Output of a DFT surrogate for materials that may not exist (not calculations).

| Crystal | Space group | Functional | Total infrared intensity [km/mol] |
|---|---|---|---|
| monoclinic CK2O3 | No. 12 | ML-r2SCAN+rVV10 and r2SCAN | 2799 |
| Al2GeO5 | Pnma | ML-r2SCAN meta-GGA | 5646 |
| triclinic CsKLaO4Y | No. 2 | ML-r2SCAN+rVV10 and r2SCAN | 5113 |
| Ga4SnSb2S | I-42m | ML-r2SCAN+rVV10 and r2SCAN | 1619 |